A fitted model's guesses for real and hypothetical materials:

ML-r2SCAN meta-GGA run on Ta3Zn2 (I4/mmm), (001) surface finished: adsorption energy of OH by r2SCAN = -0.99 eV
ML-r2SCAN meta-GGA run on Ca7La16Ga42Ir7 (P6/mmm), (0001) facet finished: adsorption energy of H by r2SCAN = -0.57 eV